# Learned estimates of DFT results for materials that may not exist (not calculations)

Crystal & Space group & Functional & Cohesive energy with SOC [eV atom⁻¹] \\
\hline
La$_{6}$CoRhTi$_{2}$ & R3, no. 146 & ML-r²SCAN & 4.36 \\
Sn$_{6}$(Te$_{2}$O$_{6}$)(TeO$_{3}$)$_{2}$Br$_{4}$ & C2/m, no. 12 & ML-r²SCAN & 3.62 \\
Ca$_{4}$Mg$_{3}$Ag$_{2}$ & P$\bar{4}$m2, no. 115 & ML-r²SCAN & 2.30 \\
InSbRh$_{2}$Se$_{2}$F$_{8}$ & P$\bar{6}$c2, no. 188 & ML-r²SCAN & 3.76 \\
V2AtH6IN & P4nc & ML-r²SCAN+rVV10 & 3.28 \\
CaPtGa$_{3}$ & I4mm, no. 107 & ML-r²SCAN & 3.84 \\
Zr$_{3}$IBr$_{7}$ & P3m1, no. 156 & ML-r²SCAN+rVV10 & 4.07 \\
Cu2MgSiTe3S & Cm & ML-r²SCAN & 3.34 \\
Ba$_{2}$Ca$_{2}$MgBeP$_{4}$ & Amm2, no. 38 & ML-r²SCAN+rVV10 & 4.06 \\
Sc$_{3}$TaCoCu$_{3}$Pd$_{28}$ & Pmm2, no. 25 & ML-r²SCAN & 4.59 \\
K2CaP4O12 & I-4 & ML-r²SCAN & 5.32 \\
BaPdSc3 & Cmmm & ML-r²SCAN & 3.95 \\
LaHfTiIr2 & I-4m2 & ML-r²SCAN & 6.35 \\
Sc$_{3}$Ge$_{2}$Mg & P4/mmm, no. 123 & ML-r²SCAN & 4.18 \\
Sc3Ge5Pd2 & Cmmm & ML-r²SCAN+rVV10 & 4.80 \\
BaYbGeP2 & Cmc21 & ML-r²SCAN+rVV10 & 4.23 \\